Rough figures, taken from calculations and perturbed at random

Crystal; Space group; Case; Theory; Remark; Result
β-Si3N4; P63/m; pair made of a nitrogen vacancy and a substitutional magnesium impurity at the silicon site; approximate HSE06; -; binding energy (positive if they attract) (Mg_Si(-2) + v_N(-1) → Mg_Si–v_N(-3)) -0.26 eV
Si; -; pair made of a selenium substitutional and a boron substitutional; approximate HSE06; -; binding energy (positive if they attract) (B_Si(-1) + Se_Si(+1) → B_Si–Se_Si(0)) 0.52 eV
β-Ga2O3; C2/m; pair made of a substitutional nitrogen impurity at the oxygen site and a substitutional calcium impurity at the gallium site; approximate HSE06; "Ca_Ga–N_O(+1) has rearranged away from the named sites; the host may rearrange around Ca_Ga–N_O(+1)"; transition level above valence band (+3/+1) 1.51 eV
GaAs; -; pair made of a gallium vacancy and a substitutional selenium impurity at the arsenic site; approximate HSE06; -; transition level above valence band (0/-1) 0.36 eV
HfZrO4; Pc; pair made of a substitutional tantalum impurity at the hafnium site and a substitutional lanthanum impurity at the zirconium site, long-range-ordered alloy; approximate HSE06; -; binding energy (positive if they attract) (between neutral defects) 4.32 eV
monoclinic ZrO2; P21/c; substitutional chlorine impurity at the oxygen site; approximate HSE06; -; transition level above valence band (+1/0) 4.65 eV
AlAs; -; nitrogen diffusing interstitially, charge state 0, unpaired electrons: 1; approximate r²SCAN; -; migration barrier (in all three dimensions) 2.14 eV
AlN; -; pair made of a substitutional sulfur impurity at the nitrogen site and a substitutional germanium impurity at the aluminum site; approximate HSE06; -; binding energy (positive if they attract) (Ge_Al(-1) + S_N(0) + e⁻ → Ge_Al–S_N(-2)) 1.05 eV
rock-salt TaC; -; vacancy-mediated vanadium diffusion on the tantalum sublattice; approximate r²SCAN; The lowest form has the vacancy as far from the guest as the definition allows, so they may repel, and be kept together only by the definition; migration barrier (in all three dimensions) 4.71 eV
θ-Al2O3; -; vacancy-mediated nitrogen diffusion on the oxygen sublattice, charge state +1; approximate r²SCAN; -; migration barrier (along [0 1 0]) 3.29 eV
polar orthorhombic HfO2; Pca21; pair made of a substitutional titanium impurity at the hafnium site and a substitutional silicon impurity at the hafnium site; approximate HSE06; the host may rearrange around Si_Hf–Ti_Hf(+2); transition level above valence band (+2/+1) 0.56 eV
GaN; -; pair made of a gallium vacancy and a substitutional calcium impurity at the gallium site; approximate HSE06; Ca_Ga–v_Ga can rearrange into a lower defect; binding energy (positive if they attract) (Ca_Ga(-1) + v_Ga(-2) → Ca_Ga–v_Ga(-3)) -0.35 eV